Approximate values: calculated results with some random noise added.

Approximate r2SCAN+rVV10 with HSE06 band edges puts the conduction band discontinuity ΔE_c (positive if higher in K2SiF6) for Fm-3m K2SiF6(111) on Fm-3m KI(110) at 1.51 eV.
For diffusion of the S_O-V_O complex in wurtzite ZnO (charge state +2), the migration energy in the (0 0 1) plane at the approximate HSE level of theory is 1.81 eV.
Based on approximate r2SCAN+rVV10 with HSE06 band edges, the conduction band discontinuity ΔE_c (positive if higher in WSe2) for a WSe2/Cu2WS4 van der Waals heterostructure is estimated at 0.4 eV.
What does approximate r2SCAN (VASP, relaxed) give for the shift in the Schottky barrier for electrons of a-Ti0.50Si0.50/Si interface model 10 with P_Si in plane 5 (site 1, 4 Si in the first shell)? about -0.55 eV.
With exchange and correlation described by approximate PBE0, the transition level (4-/6-) above E_v for a vacancy of O next to a vacancy of Zr in HfZrO4 (Pc, an ordered alloy) (remark: v_O–v_Zr(-6) may not be converged) is 5.85 eV.
This section concerns MgCl2 on WSi2N4, whose conduction band discontinuity ΔE_c (positive if higher in MgCl2) in approximate r2SCAN+rVV10 with HSE06 band edges is 1.3 eV.
For a MoSe2/MoS2 van der Waals heterostructure, we find the approximate r2SCAN+rVV10 with HSE06 band edges conduction band discontinuity ΔE_c (positive if higher in MoSe2) to be -0.21 eV.
